Rough figures, taken from calculations and perturbed at random

| crystal | system | method | remark | result |
|---|---|---|---|---|
| cassiterite (SnO2) | nearest-neighbor pair of a H atom at an interstitial site and a Ga atom occupying a Sn site | approximate HSE06 | - | energy of the +1/0 transition above the valence band top 0.41 eV |
| wurtzite BeO | +5 state of Ta_i | approximate r2SCAN | r2SCAN's barrier changed by +0.32 eV from the smaller supercell to the larger, so it may not be converged in the cell's size; In r2SCAN another form that isn't compact lies up to 0.2 eV below the one that the barrier counts from | activation energy for migration (within the (0 0 1) plane) 2.14 eV |